Machine-learning estimates for known or invented materials (not simulated directly).

## Hf₃MgN₄ (space group R3̄m, no. 166)
ML-r2SCAN, quasi-harmonic to first order results
mean linear thermal expansion coefficient at 300 K from r2SCAN: 7.8 ×10⁻⁶ K⁻¹

## RbCrP2S7 (space group C2)
ML-r2SCAN+rVV10, quasi-harmonic to first order results
mean linear thermal expansion coefficient at 300 K from r2SCAN: 19.2 ×10⁻⁶ K⁻¹

## TiSc₂N₃ (space group I4/mmm, no. 139)
ML-r2SCAN, quasi-harmonic to first order results
mean linear thermal expansion coefficient at 300 K from r2SCAN: 7.9 ×10⁻⁶ K⁻¹

## AlLiC (space group Pnma, no. 62)
ML-r2SCAN, quasi-harmonic to first order results
mean linear thermal expansion coefficient at 300 K from r2SCAN: 10.7 ×10⁻⁶ K⁻¹

## Pd2Ag6Zn3Si2 (space group P63/mcm)
ML-r2SCAN, quasi-harmonic to first order results
mean linear thermal expansion coefficient at 300 K from r2SCAN: 19.2 ×10⁻⁶ K⁻¹

## CoW₂Si₂ (space group Immm, no. 71)
ML-r2SCAN, quasi-harmonic to first order results
mean linear thermal expansion coefficient at 300 K from r2SCAN: 6.4 ×10⁻⁶ K⁻¹

## ZrNb2Sn6 (space group Immm)
ML-r²SCAN results
orientation-averaged linear expansion coefficient α(300 K): 11.2 ×10⁻⁶ K⁻¹

## Ti₂Sc₅Zr₃N₁₀ (space group P312, no. 149)
ML-r2SCAN, quasi-harmonic to first order results
mean linear thermal expansion coefficient at 300 K from r2SCAN: 7.1 ×10⁻⁶ K⁻¹